# Surrogate-model predictions for possibly hypothetical materials (not first-principles results)

Calculations on Ba-site La in CdMgBaTe3 (#63) (in the growth regime where the defect forms most readily) with ML-r²SCAN+rVV10 with HSE06 band edges (remark: further charges may be stable) yield a formation energy (E_F = E_g/2) of 0.16 eV.
Calculations on a Te interstitial in YLuTe3 (#63) (in the growth regime where the defect forms most readily) with ML-r²SCAN+rVV10 with HSE06 band edges (remark: further charges may be stable) yield a formation energy (E_F = E_g/2) of 1.98 eV.
Calculations on Y on Ba's site in Ba2Si3O8 (P21/c) (in the growth that favours it most) with ML-r²SCAN with HSE06 band edges (remark: further charges may be stable) yield a formation energy (E_F = E_g/2) of 0.03 eV.
With ML-r²SCAN with HSE06 band edges, we obtain for P-site C in ordered In0.5Al0.5P (#122) (in the growth regime where the defect forms most readily) (remark: further charges may be stable) a formation energy (E_F = E_g/2) of 1.75 eV.
With ML-r²SCAN with HSE06 band edges, we obtain for a Ni interstitial in HfNiO3 (#167) (in the growth regime where the defect forms most readily) (remark: further charges may be stable) a formation energy (E_F = E_g/2) of 2.65 eV.
Calculations on Cd-site Li in Be4CdTe5 (#119) with an ML model of the study of a defect (r²SCAN+rVV10, against HSE06's band edges, with one trapped carrier's self-interaction removed) (remark: further charges may be stable) yield a defect formation energy (DFE) with E_F at the center of the band gap, under defect-favoring growth conditions of -0.61 eV.
Calculations on the S interstitial in elemental silicon (Si) (#227) (in the growth regime where the defect forms most readily) with ML-r²SCAN with HSE06 band edges (remark: further charges may be stable) yield a formation energy (E_F = E_g/2) of 2.68 eV.
With an ML model of the study of a defect (r²SCAN, against HSE06's band edges), we obtain for the H interstitial in ordered Sn0.75Ge0.25O2 (#71) (remark: further charges may be stable) a defect formation energy (DFE) with E_F at the center of the band gap, under defect-favoring growth conditions of -0.49 eV.
Calculations on O-site Br in dibarium magnesium disilicate (Ba2MgSi2O7) (#113) (in the growth regime where the defect forms most readily) with ML-r²SCAN with HSE06 band edges (remark: further charges may be stable) yield a formation energy (E_F = E_g/2) of 1.62 eV.
Calculations on a Sn vacancy defect in SnZnSbP (#9) (in the growth regime where the defect forms most readily) with ML-r²SCAN+rVV10 with HSE06 band edges (remark: further charges may be stable) yield a formation energy (E_F = E_g/2) of 1.55 eV.
Calculations on Si-site As in yttrium oxyorthosilicate (Y2SiO5) (#15) with an ML model of the study of a defect (r²SCAN, against HSE06's band edges, with one trapped carrier's self-interaction removed) (remark: further charges may be stable) yield a defect formation energy (DFE) with E_F at the center of the band gap, under defect-favoring growth conditions of 0.68 eV.
Calculations on Nb vacancy in Ba2InNbO6 (Fm-3m) (in the growth that favours it most) with ML-r²SCAN with HSE06 band edges (remark: further charges may be stable) yield a formation energy (E_F = E_g/2) of 3.21 eV.
Calculations on interstitial C in MgS (P23) with an ML model of the study of a defect (r²SCAN, against HSE06's band edges) (remark: further charges may be stable) yield a defect formation energy (DFE) with E_F at the center of the band gap, under defect-favoring growth conditions of 4.90 eV.
With an ML model of the study of a defect (r²SCAN+rVV10, against HSE06's band edges), we obtain for the H interstitial in SnPbTe2 (#123) (remark: further charges may be stable) a defect formation energy (DFE) with E_F at the center of the band gap, under defect-favoring growth conditions of 1.61 eV.
Calculations on O-site N in zinc aluminate (ZnAl2O4) (#227) (in the growth regime where the defect forms most readily) with ML-r²SCAN with HSE06 band edges (remark: further charges may be stable) yield a formation energy (E_F = E_g/2) of 2.51 eV.
With ML-r²SCAN+rVV10 with HSE06 band edges, we obtain for Se-site Cl in SrSe3 (#113) (in the growth regime where the defect forms most readily) (remark: further charges may be stable) a formation energy (E_F = E_g/2) of 1.12 eV.